About these data: all values are estimated by a machine-learned model of the named method and are neither calculated nor measured. Some random noise has been added.

Here the binding energy Eb for neutral defects (positive = bound) for N on Te's site next to Si on Te's site in ZnTe (F-43m) is given by surrogate HSE as 0.2 eV.
With surrogate r²SCAN, the work of separation (relaxed separated slabs minus the joined interface, per unit area, with the impurity on its preferred side) for the interface between Os (0001) and W-ended WC (0001) containing 10.3 atoms of Cl per square nanometre (remark: not checked against measurements) is 0.10 J m⁻².
For the interfacial segregation energy of a single Ag interstitial at the boundary between Si (001) and a film of BaGe6 (remark: an idealized interface), surrogate r²SCAN yields -2.37 eV.
Our surrogate HSE estimate of the binding energy (positive if they attract) (between neutral defects) for the Cᵢ–Ta_Ge complex in Ge is about 2.9 eV.
